Values estimated by a neural network for possibly hypothetical materials (not calculations):

Calculations on the GaSb–InSb heterointerface, strained to In0.25Al0.75As (001) with ML-HSE06 with spin–orbit coupling yield an estimated band gap E_g of the first layer of 0.61 eV.

Calculations on CdSe/Hg0.4375Mg0.5625Se on Al0.0625Ga0.9375Sb(001) with ML-HSE06 with spin–orbit coupling yield an estimated band gap E_g of the first layer of 1.37 eV.

Calculations on the Ge0.34375Si0.65625–Ge0.875Si0.125 heterointerface, strained to Si0.75Ge0.25 (110) with ML-HSE06 with spin–orbit coupling yield an estimated band gap E_g of the first layer of 0.97 eV.

Calculations on the Al0.0625Ga0.9375As0.5625Sb0.4375–In0.375Al0.5Ga0.125As heterointerface, strained to Zn0.125Cd0.875Se (001) with ML-HSE06 with spin–orbit coupling yield an estimated band gap E_g of the first layer of 0.489 eV.

Calculations on the Sn0.0625Si0.9375–In0.5Al0.5As0.25P0.75 heterointerface, strained to Si (001) with ML-HSE06 with spin–orbit coupling yield an estimated band gap E_g of the first layer of 0.90 eV.

With ML-HSE06 with spin–orbit coupling, we obtain for the AlSb–Al0.9375Ga0.0625As0.4375Sb0.5625 heterointerface, strained to GaSb (110) an estimated band gap E_g of the first layer of 1.39 eV.

Calculations on the Zn0.6875Cd0.3125S0.8125Se0.1875–Ga0.875Al0.125As heterointerface, strained to In0.6875Al0.3125P (001) with ML-HSE06 with spin–orbit coupling yield an estimated band gap E_g of the first layer of 2.30 eV.

With ML-HSE06 with spin–orbit coupling, we obtain for the AlSb0.5As0.5–In0.4375Al0.5625As0.1875Sb0.8125 heterointerface, strained to InAs0.3125P0.6875 (110) an estimated band gap E_g of the first layer of 1.60 eV.

Calculations on the In0.5Al0.0625Ga0.4375As–Zn0.5625Cd0.3125Mg0.125S0.3125Se0.4375Te0.25 heterointerface, strained to GaSb (001) with ML-HSE06 with spin–orbit coupling yield an estimated band gap E_g of the first layer of 0.359 eV.

Calculations on the AlSb0.3125As0.6875–Zn0.1875Cd0.3125Mg0.5S heterointerface, strained to GaAs (001) with ML-HSE06 with spin–orbit coupling yield an estimated band gap E_g of the first layer of 1.36 eV.

With ML-HSE06 with spin–orbit coupling, we obtain for GaAs0.5625Sb0.4375/In0.6875Ga0.3125As0.4375P0.5625 on In0.5Al0.5As(001) an estimated band gap E_g of the first layer of 0.71 eV.

With ML-HSE06 with spin–orbit coupling, we obtain for In0.5Al0.5As0.25P0.75/Al0.6875Ga0.3125As on AlAs(110) an estimated band gap E_g of the first layer of 1.95 eV.

Calculations on GaAs/Si0.78125Ge0.21875 on Si0.90625Ge0.09375(001) with ML-HSE06 with spin–orbit coupling yield an estimated band gap E_g of the first layer of 1.13 eV.

With ML-HSE06 with spin–orbit coupling, we obtain for the Mg0.0625Cd0.9375S–Al0.375Ga0.625As0.5625Sb0.4375 heterointerface, strained to Hg0.625Mg0.375S (001) an estimated band gap E_g of the first layer of 2.19 eV.

Calculations on the GaSb–Ga0.75Al0.25Sb heterointerface, strained to GaAs (110) with ML-HSE06 with spin–orbit coupling yield an estimated band gap E_g of the first layer of 0.357 eV.

Calculations on the CdTe0.875Se0.125–CdTe heterointerface, strained to In0.75Al0.25Sb (110) with ML-HSE06 with spin–orbit coupling yield an estimated band gap E_g of the first layer of 1.16 eV.

With ML-HSE06 with spin–orbit coupling, we obtain for MgS0.125Se0.8125Te0.0625/InP on InP(001) an estimated band gap E_g of the first layer of 3.18 eV.

Calculations on the Ga0.125In0.875As–In0.25Al0.75As0.625P0.375 heterointerface, strained to In0.25Ga0.75As (001) with ML-HSE06 with spin–orbit coupling yield an estimated band gap E_g of the first layer of 0.381 eV.

With ML-HSE06 with spin–orbit coupling, we obtain for the Sn0.0625Ge0.9375–Ga0.4375Al0.5625As heterointerface, strained to Si0.65625Ge0.34375 (001) an estimated band gap E_g of the first layer of 0.443 eV.

Calculations on Si0.96875Ge0.03125/Si on Si0.375Ge0.625(001) with ML-HSE06 with spin–orbit coupling yield an estimated band gap E_g of the first layer of 0.69 eV.

Calculations on InAs0.75P0.25/In0.125Al0.875As0.1875Sb0.8125 on GaSb(110) with ML-HSE06 with spin–orbit coupling yield an estimated band gap E_g of the first layer of 0.396 eV.

Calculations on In0.375Ga0.625Sb/InP on InP(001) with ML-HSE06 with spin–orbit coupling yield an estimated band gap E_g of the first layer of 0.334 eV.

With ML-HSE06 with spin–orbit coupling, we obtain for the Ga0.375Al0.625P–AlP heterointerface, strained to GaAs (001) an estimated band gap E_g of the first layer of 1.82 eV.

Calculations on the Ga0.25Al0.75Sb–GaSb heterointerface, strained to InP (110) with ML-HSE06 with spin–orbit coupling yield an estimated band gap E_g of the first layer of 0.85 eV.